{"formula": "glassy Al2O3–ZrO2–TiO2 (43.9 mol% Al2O3, 50.4 mol% ZrO2, 5.8 mol% TiO2)", "xc": "ML-r2SCAN+rVV10", "remark": "a learned potential made the glass", "formation energy [eV atom⁻¹]": -3.39}
{"formula": "orthorhombic SrCdSb2PbF15", "sg": "Cmc21", "xc": "ML-DFT-HSE06", "estimated E_gap [eV]": 1.69}
{"formula": "rhombohedral Sc2SiSb(10-11)", "sg": "R-3m", "xc": "ML-DFT-r2SCAN", "workfunction [eV]": 3.81}
{"formula": "trigonal BiTiNbO6", "sg": "P-31c", "xc": "ML-r2SCAN+rVV10", "enthalpy of formation [eV atom⁻¹]": -2.67}
{"formula": "orthorhombic Y3Pd3Ga8(001)", "sg": "Immm", "xc": "ML-DFT-r2SCAN", "surface energy [J/m²]": 1.29}
{"formula": "tetragonal Cs2Li2HfS4(113)", "sg": "P42/mcm", "xc": "ML-DFT-r2SCAN", "valence band maximum below the vacuum level [eV]": 4.63}
{"formula": "hexagonal Nb5Ge3C", "sg": "P63/mcm", "xc": "ML-r2SCAN, quasi-harmonic to first order", "average linear CTE at 300 K (r2SCAN) [10⁻⁶/K]": 7.3}
{"formula": "Cs3Nb2S11", "sg": "C2/c", "xc": "ML-DFT-r2SCAN", "clamped-ion dielectric permittivity ε(∞)": 4.37}
{"formula": "monoclinic TlBrF", "sg": "P21/c", "xc": "ML-r2SCAN+rVV10", "enthalpy of formation [eV atom⁻¹]": -1.34}
{"formula": "YMn(PO4)2", "sg": "P21/m", "case": "(011) surface, from the bulk band edges", "xc": "ML-DFT-HSE06", "valence band maximum below the vacuum level [eV]": 8.85}
{"formula": "glassy Se49Ge43As8", "xc": "ML-r2SCAN with HSE06's shift", "remark": "a learned potential made the glass; this method failed a lab check", "estimated E_Tauc [eV]": 0.96}
{"formula": "orthorhombic germanium monosulfide (GeS)", "sg": "Pnma", "case": "Te_S center", "xc": "an ML model of the study of a defect (r2SCAN+rVV10, against HSE06's band edges)", "remark": "further charges may be stable", "E_form (mid-gap Fermi level, growth conditions favoring the defect) [eV]": 0.26}
{"formula": "tetragonal Zr6PdPt", "sg": "I4/mmm", "xc": "ML-DFT-r2SCAN", "bulk modulus B_0 [GPa]": 122}
{"formula": "BiAgS2", "sg": "P3121", "case": "(02-21) surface", "xc": "an ML model of the study of adsorption in HSE06 (starting from r2SCAN's structures)", "ΔE_H* (HSE06) [eV]": 0.33}
{"formula": "triclinic Mg6Te3Se2S", "sg": "P-1", "xc": "ML-r2SCAN+rVV10", "remark": "without LO-TO splitting", "maximum zone-center phonon frequency (no LO-TO splitting) [1/cm]": 315}
{"formula": "NiRh4Ga5", "sg": "P4/mmm", "xc": "ML-DFT-r2SCAN", "estimated E_gap [eV]": 0.00}
{"formula": "cubic NdMg2(110) deposited on cubic Ti3InN(100)", "xc": "ML-r2SCAN+rVV10", "remark": "this method failed a lab check", "work of separation (WoS) [J/m²]": 2.26}
{"formula": "trigonal Cs3Rb3Tc3AsF30", "sg": "P-3m1", "xc": "ML-DFT-HSE06", "estimated E_gap [eV]": 2.56}
{"formula": "P6322 BaAl2O4(0001) on R-3m NaHF2(11-20)", "xc": "ML-r2SCAN+rVV10 with HSE06 band edges", "VBO (BaAl2O4 relative to NaHF2) [eV]": 3.00}
{"formula": "glassy Al2O3–TeO2–MgO (47.1 mol% Al2O3, 45.6 mol% TeO2, 7.4 mol% MgO)", "xc": "ML-r2SCAN+rVV10", "remark": "a learned potential made the glass", "density (d) [g/cm^3]": 4.17}
{"formula": "ZrGe3", "sg": "Cmcm", "case": "Ge and Zr on each other's sites, charge: 0", "xc": "ML-DFT-r2SCAN", "energy required to interchange two atoms on nearby lattice sites [eV]": 2.75}
{"formula": "Co(0001) on a NaTaO3(010) substrate", "xc": "ML-r2SCAN+rVV10 with HSE06 band edges", "φ_Bn [eV]": 0.40}
{"formula": "Ag(001) on a LiNbO3(11−20) substrate", "xc": "ML-r2SCAN+rVV10", "remark": "this method failed a lab check", "interfacial cleavage energy [J/m²]": 0.65}
{"formula": "Re(0001)/phosphorene monolayer", "xc": "ML-r2SCAN+rVV10 with HSE06 band edges", "remark": "this method failed a lab check", "φ_Bn [eV]": 0.54}